Estimated by a model fitted to DFT

When the C-vacancy pair (CO–VO) in zinc oxide (ZnO) is calculated with ML-predicted HSE, the E_bind (> 0 is attractive) for (C(O)–Va(O))⁴⁺ formed from C(O)²⁺ + Va(O)²⁺ is -1.16 eV.
When Mo on Ga's site next to interstitial Be in wurtzite GaN [P63mc] is calculated with ML-predicted HSE, the E_bind (> 0 is attractive) for (Mo(Ga)–Be(i))⁴⁺ formed from Mo(Ga)²⁺ + Be(i)²⁺ is -1.61 eV.
We ran surrogate HSE on the La-Li pair (La(Zr)–Li(i)) in monoclinic ZrO2 and found that its E_bind (> 0 is attractive) for (La(Zr)–Li(i))¹⁺ formed from La(Zr)⁰ + Li(i)¹⁺ is 0.2 eV.
We ran ML-r²SCAN on Co(i) migration in monoclinic HfO2 [No. 14] (charge state +1) and found that its migration barrier is 2.97 eV.